Crystal	Space group	System	Method	Ionisation energy [eV]
Ge2BP	I-42d	(101) surface, from the bulk band edges	ML-r2SCAN	4.75